a-Zr₀.₆₄Nb₀.₂₈Ti₀.₀₈O₂.₁₄ by ML-r2SCAN (remark: a learned potential made the glass) => static dielectric constant 24.1